Neural-network predictions for materials that may not exist

ML-RPBE run on (100)-oriented HfNiRh2 surface (P4/mmm, #123) finished: energy of hydrogen adsorption with the revised Perdew–Burke–Ernzerhof (RPBE) functional = -0.65 eV
ML-r²SCAN with HSE06's shift run on amorphous SiAlOxNy (Si:Al = 94:6, O:N = 35:65) (remark: a learned potential made the glass; this method failed a lab check) finished: estimated E_Tauc = 4.95 eV
ML-r²SCAN+rVV10 run on DyNS (P21/c) (remark: 4f levels left out) finished: estimated energy gap = 1.26 eV
an ML model of a dielectric-dependent hybrid with spin–orbit coupling run on interface of β-AlInxGa1−xO3 (x = 0.5) with β-Al1.25In0.25Ga0.5O3 (substrate: β-Al0.5Ga1.5O3(010)) (remark: this method failed a lab check) finished: valence band offset (first layer relative to the second layer) = 0.13 eV